Ni(111) on N-ended Ta2N(11−21) (ε-Fe2N structure) was studied in ML-r2SCAN+rVV10 (remark: this method failed a lab check), where its work of separation equals 3.15 J/m². a film of Rh (001) on TaB (111) (CrB structure) was studied in ML-r2SCAN+rVV10 (remark: this method failed a lab check), where its work of separation equals 5.53 J/m². Within ML-r2SCAN+rVV10, a film of Na (110) on B-terminated MoB₂ (0001) (rhombohedral MoB₂ structure) (remark: this method failed a lab check) is found to have a work of separation of 1.99 J/m². a film of Ru (0001) on PbO (001) (litharge structure) was studied in ML-r2SCAN+rVV10 (remark: this method failed a lab check), where its work of separation equals 1.10 J/m². Tl(0001) on OsO2(110) (rutile structure) was studied in ML-r2SCAN+rVV10 (remark: this method failed a lab check), where its work of separation equals 1.53 J/m². Within ML-r2SCAN+rVV10, a film of W (110) on NbC (001) (rock salt structure) (remark: this method failed a lab check) is found to have a work of separation of 3.98 J/m². a film of Ni (001) on HfSi (111) (FeB structure) was studied in ML-r2SCAN+rVV10 (remark: this method failed a lab check), where its work of separation equals 4.32 J/m². Within ML-r2SCAN+rVV10, a film of Al₃Sc (111) on CaWO₄ (001) (scheelite structure) (remark: this method failed a lab check) is found to have a work of separation of 0.77 J/m². a film of Ag (111) on InTaO₄ (−111) (wolframite structure) was studied in ML-r2SCAN+rVV10 (remark: this method failed a lab check), where its work of separation equals 0.85 J/m². a film of Tl (0001) on Ga₂O₃ (01−12) (corundum structure) was studied in ML-r2SCAN+rVV10 (remark: this method failed a lab check), where its work of separation equals 0.76 J/m². Within ML-r2SCAN+rVV10, a film of Zn (0001) on PbF₂ (111) (fluorite structure) (remark: this method failed a lab check) is found to have a work of separation of 0.44 J/m². a film of Mo (110) on WSi₂ (001) (molybdenum disilicide structure) was studied in ML-r2SCAN+rVV10 (remark: this method failed a lab check), where its work of separation equals 4.73 J/m².